formula & symmetry & theory & estimated energy band gap [eV] \\
\hline
Rb6As2TeSe3S4 & P-1 & ML-GW (G₀W₀@r²SCAN) & 3.40 \\